Estimates, from a fitted model

# ML-estimated volume per atom V₀ [Å³]; ML-estimated formation enthalpy per atom [eV/atom]
AgV3O8 | 12.02, -2.08
RbNaF2 | 17.37, -2.92
RhPd7 (No. 225) | 14.65, 0.01
Co8Bi2TeO16 (No. 64) | 11.13, -1.28
PbMo2S4 | 19.49, -0.73
H5Se2S2N3O4 (No. 19) | 12.38, -0.38
NaTbMo2O8 | 13.70, -2.52
BH4N5Cl | 10.97, -0.10
Li8Bi2PtO10 | 10.26, -1.69
Cd0.2Sr1.8GdSbO6 (P21/c) | 14.25, -2.92
LaGePO6 | 12.25, -2.87
CoC14CsO5F7 | 14.69, -0.88
KHf2As3O12 | 15.68, -2.39
KHgBr3 (Pna21) | 33.2, -1.16
K5CoTeO2 | 29.1, -1.24
RbSi4PH10Se2F6 (No. 14) | 14.96, -1.15